Hf₂In₃Pt₄Si in P4̄m2, no. 115 was studied in ML-r²SCAN, where its total solar absorptance of an opaque surface equals 45 %.